compound  space group  theory  modulus of rigidity (G) [GPa]
AgScIr2O6  R-3m  ML-DFT (r2SCAN)  37.9